Estimated by a model fitted to DFT

Crystal, Method, Remark, Work per unit area to separate the interface into two free surfaces [J m⁻²]
P-3m1 TiSe2(0001) on Immm Rb2PtS2(011), ML-predicted r²SCAN+rVV10, this method failed a lab check: work of separation, 0.46
film of tetragonal CuAu(110) on cubic KZnF3(110), ML-predicted r²SCAN+rVV10, this method failed a lab check: work of separation, 0.59
film of cubic K2SnCl6(110) on SiO2(100) (P41212), ML-predicted r²SCAN+rVV10, -, 1.19
film of orthorhombic Cu3Al(001) on orthorhombic Li3PO4(110), ML-predicted r²SCAN+rVV10, this method failed a lab check: work of separation, 0.67